These calculated values have been blurred a little, so none is exact.

The binding energy (positive if they attract) (between neutral defects) that approximate hybrid DFT (HSE06) assigns to a nearest-neighbor Cl_S–H_i pair in zinc blende ZnS is about 3.3 eV.
Our approximate hybrid DFT (HSE06) estimate of the binding energy (positive if they attract) (between neutral defects) for a nearest-neighbor Cd_Ga–Ga_i pair in gallium nitride (GaN) is 4.06 eV.
Property: binding energy (positive if they attract) (between neutral defects); system: a nearest-neighbor S_O–Li_i pair in zinc oxide (ZnO); approximate hybrid DFT (HSE06) value: -0.24 eV.
Density functional theory with approximate hybrid DFT (HSE06) puts the binding energy (positive if they attract) (between neutral defects) for a nearest-neighbor Mg_Cu–V_Cu pair in copper oxide (Cu2O) (#224) (remark: the host may rearrange around v_Cu(0)) at 3.77 eV.
Within the approximate hybrid DFT (HSE06) approximation, the binding energy (positive if they attract) (between neutral defects) for a nearest-neighbor F_i–O_i pair in zinc blende SiGe (an ordered alloy) (remark: F_i can rearrange into a lower defect) takes the value 0.86 eV.
When a nearest-neighbor C_P–Mg_In pair in indium phosphide (InP) is treated with approximate hybrid DFT (HSE06), the binding energy (positive if they attract) (between neutral defects) is 0.05 eV.
